compound	symmetry	method	birefringence at 589 nm
monoclinic C18H13BrO2S	P21	ML-r2SCAN+rVV10 shifted to the HSE06 gap	0.39
orthorhombic Cl21I2PbSb3Zn3	Fdd2	ML-r2SCAN+rVV10 shifted to the HSE06 gap	0.150
trigonal KNa2Sb2Y	P-3m1	ML-r2SCAN+rVV10 shifted to the HSE06 gap	0.47
trigonal BaHMgSb	P3m1	ML-r2SCAN shifted to the HSE06 gap+SOC	0.27
CsVOBr4	C2	ML-r2SCAN+rVV10 shifted to the HSE06 gap	0.82
TlH3F4	R-3c	ML-r2SCAN shifted to the HSE06 gap	0.0236
tetragonal AcO2SSc	P4mm	ML-r2SCAN shifted to the HSE06 gap	0.035
monoclinic F3GeRb	P21/m	ML-r2SCAN+rVV10 shifted to the HSE06 gap	0.114
monoclinic Mg4O5Zn	C2/m	ML-r2SCAN+U shifted to the HSE06 gap	0.0035
monoclinic Cs2S4SiTl2	Cc	ML-r2SCAN+rVV10 shifted to the HSE06 gap	0.144
trigonal BaO8Ta2Zr	P-3m1	ML-r2SCAN shifted to the HSE06 gap	0.070
rhombohedral Cs2I4RbTl	R-3m	ML-r2SCAN shifted to the HSE06 gap+SOC	0.0156
monoclinic N5Sr5Ta	C2	ML-r2SCAN shifted to the HSE06 gap	0.145
CsK3Ba2Sn2	Pm	ML-r2SCAN shifted to the HSE06 gap	0.55
Rb2GeIBr3	I4mm	ML-r2SCAN+rVV10 shifted to the HSE06 gap	0.58
CsNaCa2Sb2	P4mm	ML-r2SCAN+rVV10 shifted to the HSE06 gap	0.041
hexagonal Br2HLu	P63/mmc	ML-r2SCAN+rVV10 shifted to the HSE06 gap	0.075
monoclinic C4H5SrFN2O3	P21/c	ML-r2SCAN+rVV10 shifted to the HSE06 gap	0.183
triclinic Ag2Ba24C20N2O14	P-1	ML-r2SCAN+rVV10 shifted to the HSE06 gap	0.26
K3RbBe4H12	I4/m	ML-r2SCAN shifted to the HSE06 gap	0.0093
rhombohedral Al2Br8KRb	R-3	ML-r2SCAN+rVV10 shifted to the HSE06 gap	0.0046
Ga4ICl2F2	Cmce	ML-r2SCAN shifted to the HSE06 gap	0.49
hexagonal K6MgS4	P63mc	ML-r2SCAN+rVV10 shifted to the HSE06 gap	0.0056
monoclinic CuF6MgNa2	P21/c	ML-r2SCAN shifted to the HSE06 gap	0.0120
tetragonal Li2O10Sm2Ti3	I4/mmm	ML-r2SCAN shifted to the HSE06 gap	0.034
triclinic Cl3Cs5H2I2Li2	P-1	ML-r2SCAN+rVV10 shifted to the HSE06 gap	0.0171
Zn4Bi4TeAs4Se3	P-6m2	ML-r2SCAN+rVV10 shifted to the HSE06 gap	0.54
monoclinic Cs2O12PdSc3	C2/m	ML-r2SCAN shifted to the HSE06 gap	0.51
orthorhombic Al2Fe2I16Sr3	Pmmm	ML-r2SCAN shifted to the HSE06 gap	0.044
Li4O(O2)	Pnma	ML-r2SCAN shifted to the HSE06 gap	0.123
orthorhombic BaMnPb2Se4	Cmcm	ML-r2SCAN+rVV10 shifted to the HSE06 gap	0.220
triclinic F16Fr2H4PaSb	P-1	ML-r2SCAN+rVV10 shifted to the HSE06 gap	0.032